YNiAlSe₄ (space group Imma, no. 74) (T/K = 300) was studied in ML-DFT-r2SCAN, where its heat-capacity-weighted phonon–phonon linewidth in per cent of frequency equals 2.17.